Approximate values: calculated results with some random noise added.

Checked the approximate PBE0 transition level above valence band (0/-3) for the V_Zr-F_O complex in baddeleyite (ZrO2) (remark: the host may rearrange around F_O–v_Zr(0); F_O–v_Zr can rearrange into a lower defect) and got 2.1 eV.
Note on the V_P-O_P complex in zinc-blende GaP (F-43m, no. 216) (remark: the host may rearrange around O_P–v_P(+2); the host may rearrange around O_P–v_P(0); O_P–v_P can rearrange into a lower defect): transition level above valence band (+2/0) with approximate HSE is 0.22 eV.
Checked the approximate r²SCAN transition level above valence band (0/-1) for Ta on Hf's site next to Y on Hf's site in HfO2 (Pca21) and got 3.95 eV.
In the case of the N_O-Hf_Zr complex in m-ZrO2, the transition level above valence band (+4/+2) from approximate r²SCAN is 0.32 eV.
Estimated transition level above valence band (-1/-2) for the Si_Hf-Nb_Hf complex in monoclinic HfO2 (approximate HSE): about 4.9 eV.
Evaluating the transition level above valence band (+1/0) for the N_O-In_Zn complex in wurtzite ZnO (P63mc, no. 186) with approximate PBE0 gives 0.93 eV.
Question: For the Y_Hf-Sr_Hf complex in ferroelectric orthorhombic HfO2 (remark: the host may rearrange around Sr_Hf–Y_Hf(+2); the host may rearrange around Sr_Hf–Y_Hf(+1)), what is the transition level above valence band (+2/+1) in approximate r²SCAN? Answer: about -0.60 eV.
For the Ti_Hf-N_O complex in ordered Hf0.5Zr0.5O2 (Pc, no. 7, alloy with ordered site occupancy), the transition level above valence band (-2/-3) at the approximate r²SCAN level of theory is about 4.8 eV.
For the transition level above valence band (0/-1) for the N_O-Ga_In complex in bixbyite In2O3 (Ia-3, no. 206), the approximate r²SCAN value is about 1.6 eV.
System: the Zr_Si-P_Si complex in low quartz (SiO2) (remark: the host may rearrange around P_Si–Zr_Si(-1)); functional: approximate HSE; transition level above valence band (+1/-1): 5.7 eV.
The transition level above valence band (+2/+1) obtained with approximate HSE for the point defect S_C in 4H-SiC (P63mc, no. 186) is 2.3 eV.
Evaluating the transition level above valence band (+2/+1) for Cu on Zn's site next to interstitial Zn in wurtzite ZnO (P63mc) (remark: Cu_Zn–Zn_i(+2) has rearranged away from the named sites) with approximate HSE gives 0.73 eV.
The approximate r²SCAN value of the transition level above valence band (+2/+1) for the P_Si-Au_Si complex in diamond cubic Si (Fd-3m, no. 227) (remark: at or just beyond a band edge in HSE06) is about 0.2 eV.
In this work, the transition level above valence band (+1/0) for In on Hf's site in monoclinic HfO2 (P21/c) (remark: the host may rearrange around In_Hf(+1)) at the approximate PBE0 level is about 0.45 eV.
Note on the point defect Y_Hf in ordered Hf0.5Zr0.5O2 (Pc, no. 7, alloy with ordered site occupancy) (remark: the host may rearrange around Y_Hf(+1)): transition level above valence band (+1/0) with approximate r²SCAN is about 0.21 eV.
The approximate HSE functional places the transition level above valence band (-1/-3) for the Na_Sr-Mg_Ti complex in tetragonal SrTiO3 (remark: sensitive to the host's soft mode; the perfect host can distort, which the reference lacks; the host may rearrange around Mg_Ti–Na_Sr(-1)) at about 0.37 eV.
